# Values estimated by a neural network for possibly hypothetical materials

Formula & Symmetry & Functional & Incompressibility [GPa] \\
\hline
orthorhombic FeCoP₂ & Pmc2₁, orthorhombic & ML-r2SCAN & 207 \\